Task: estimate the ML-r2SCAN+rVV10 result for melt-quenched amorphous Si–B–H (34 at.% Si, 57 at.% B and 9 at.% H, mass density 1.886 g cm⁻³) (remark: a learned potential made the glass).
Answer: energy of formation 0.3 eV per atom